# Values estimated by a neural network for real and hypothetical materials (not calculations)

HfSn2Se4 in C2/m, (001) surface | ML-r2SCAN+rVV10 | γ_surf 0.18 J/m^2
Y2ScAlO(103) surface in P4/mmm | ML-r2SCAN+rVV10 | γ_surf 1.47 J/m^2
TmAu3(001) surface in Pmmn | ML-r2SCAN meta-GGA | γ_surf 1.04 J/m^2
CuCd2InS4 in Pmn21, (110) surface | ML-r2SCAN meta-GGA | γ_surf 0.40 J/m^2
Be4SnP4 in P-43m, (110) surface | ML-r2SCAN meta-GGA | γ_surf 0.72 J/m^2
Nb4ON3 in P63/mmc, (10-14) surface | ML-GGA-PBEsol | γ_surf 2.54 J/m^2
Co8Ni23Sn(100) surface in P4/mmm | ML-r2SCAN+rVV10 | γ_surf 2.64 J/m^2
Sr2Ca3Cr5O20 in P1, (100) surface | ML-r2SCAN+rVV10 | γ_surf 0.48 J/m^2
In5Sn2H8 in Cmmm, (010) surface | ML-r2SCAN meta-GGA | γ_surf 0.17 J/m^2
Cs6BeSb2Te(0001) surface in R-3m | ML-r2SCAN+rVV10 | γ_surf 0.21 J/m^2
K2Ti2O5(10-1) surface in C2/m | ML-r2SCAN meta-GGA | γ_surf 0.53 J/m^2
Ca3NF3 in Pm-3m, (100) surface | ML-r2SCAN+rVV10 | γ_surf 0.71 J/m^2
ordered Mg0.4375Cd0.5Zn0.0625SiAs2(110) surface in I-4 | ML-r2SCAN meta-GGA | γ_surf 0.70 J/m^2
MgC2O4 in P21/c, (100) surface | ML-r2SCAN meta-GGA | γ_surf 0.35 J/m^2
Er3Co4Al12(0001) surface in P6_3/mmc | ML-r2SCAN meta-GGA | γ_surf 1.70 J/m^2
Sm3Re2O9(011) surface in P-1 | ML-r2SCAN meta-GGA | γ_surf 1.13 J/m^2